Machine-learning estimates, not calculations

formula  method  remark  work of separation [J/m²]
pentatitanium trisilicide (101̄1) with a rhodium(110) overlayer  ML-r²SCAN+rVV10  -  5.85
KDyS₂(101̄4) with a monoclinic molybdenum dioxide (100) overlayer  ML-r²SCAN+rVV10  this method failed a lab check: work of separation  0.85
silver sulfate (001) with a scandium trialuminide (111) overlayer  ML-r²SCAN+rVV10  this method failed a lab check: work of separation  1.94
vanadium(110) bonded to FeB-type titanium monosilicide (210)  ML-r²SCAN+rVV10  this method has passed no lab check, and failed one on pairs that react  4.13
zirconium(0001) bonded to orthorhombic perovskite-type sodium tantalate (010)  ML-r²SCAN+rVV10  this method failed a lab check: a work of adhesion's change between two substrates  1.39
Pm-3m NdB6(111) on Fddd TiGe2(001)  ML-r²SCAN+rVV10  -  2
lithium(110) bonded to CuAl2-type dinickel boride (101)  ML-r²SCAN+rVV10  this method has passed no lab check, and failed one on pairs that react  2.72
P63/mmc Cd(10-11) on P-62m Pd2Ge(11-21)  ML-r²SCAN+rVV10  -  2.08
P4/mmm Sr2Nb5O9(001) on Pnma Ca2Si(100)  ML-r²SCAN+rVV10  this method failed a lab check: work of separation  1.82
P63/m Nb3Te4(10-10) on Pm-3n W(100)  ML-r²SCAN+rVV10  -  2.74
cesium oxide (101̄4) with an InGaO₃(0001) overlayer  ML-r²SCAN+rVV10  -  0.85
TmAu(100) with a hafnium(101̄0) overlayer  ML-r²SCAN+rVV10  -  3.29
C2/m ZnV2O6(10-1) on I-42d SiO2(101)  ML-r²SCAN+rVV10  -  2.06
Na₃AgO₂(011) with a bismuth(011̄2) overlayer  ML-r²SCAN+rVV10  this method failed a lab check: work of separation  0.68
I4/m Nb5Te4(100) on Fd-3m Si(111)  ML-r²SCAN+rVV10  this method failed a lab check: work of separation  1.08
boron subphosphide (011̄2) with a lithium niobite (0001) overlayer  ML-r²SCAN+rVV10  -  0.85
molybdenum(110) bonded to lithium niobate-type lithium tantalate (101̄0)  ML-r²SCAN+rVV10  this method failed a lab check: a work of adhesion's change between two substrates  1.74
iridium(001) bonded to anti-CdI2-type diniobium carbide (011̄2)  ML-r²SCAN+rVV10  this method has passed no lab check, and failed one on pairs that react  4.98
tetragonal barium titanate (100) with an aluminum arsenide (100) overlayer  ML-r²SCAN+rVV10  -  1.83
potassium triselenide (110) with a Nb₃B₄(101) overlayer  ML-r²SCAN+rVV10  this method failed a lab check: work of separation  2.32
HgCdTe₂(100) [zincblende (110)] with a NdCd(100) overlayer  ML-r²SCAN+rVV10  this method failed a lab check: work of separation  1.97
TaNi₃(100) with a HoTl(111) overlayer  ML-r²SCAN+rVV10  -  3.11
Ca(111) on La2SiO5(−101) (X1 oxyorthosilicate structure)  ML-r²SCAN+rVV10  this method failed a lab check: a work of adhesion's change between two substrates  1.01
titanium diboride (101̄1) with a BaAg₂(121) overlayer  ML-r²SCAN+rVV10  -  1.76